formula & symmetry & theory & effective mass of holes [mₑ] \\
\hline
Sn$_6$GeO$_8$ & F$\bar{4}$3m & ML-r²SCAN+rVV10 & 1.97 \\